Surrogate-model predictions

* bismuth oxysulfide (011) (Pnnm) on RbLaO2(0001) (R-3m): ML-estimated r²SCAN+rVV10 work of separation 0.6 J/m²
* Pmmn Cu3Al(021) on P4/mmm TiAl(101): ML-estimated r²SCAN+rVV10 work of separation 3.4 J/m²
* thallium bismuth sulfide (10-11) (R-3m) on Ca2PI(0001) (R-3m): ML-estimated r²SCAN+rVV10 work of separation 0.3 J/m²
* CaMg2Sb2(10-11) (P-3m1) on gallium nitride (10-10) (P63mc): ML-estimated r²SCAN+rVV10 work of separation 1.1 J/m²
* cadmium(0001)/calcium zirconate (001) stack: ML-estimated r²SCAN+rVV10 (remark: this method failed a lab check: a work of adhesion's change between two substrates) work of separation 0.6 J/m²
* P63/mmc PdTe(0001) on Pnma Cd2GeAs4(100): ML-estimated r²SCAN+rVV10 (remark: this method failed a lab check: work of separation) work of separation 1.3 J/m²
* dititanium oxide (0001) (P-3m1) on silicon(110) (Fd-3m): ML-estimated r²SCAN+rVV10 (remark: this method failed a lab check: work of separation) work of separation 4 J/m²
* technetium(0001) (P63/mmc) on Co2FeAl(100) (Fm-3m): ML-estimated r²SCAN+rVV10 work of separation 4.6 J/m²
* P63/mmc Ti2GaN(10-10) on Pm-3m HfRu(100): ML-estimated r²SCAN+rVV10 work of separation 2.9 J/m²
* ZrPtGe(001) (Pnma) on tungsten diboride (0001) (P63/mmc): ML-estimated r²SCAN+rVV10 work of separation 4.6 J/m²
* titanium carbide (100) (Fm-3m) on gold(110) (Fm-3m): ML-estimated r²SCAN+rVV10 work of separation 1.9 J/m²
* Hf(0001) on LaAlO3(10−14) (rhombohedral perovskite structure): ML-estimated r²SCAN+rVV10 (remark: this method failed a lab check: a work of adhesion's change between two substrates) work of separation 2.4 J/m²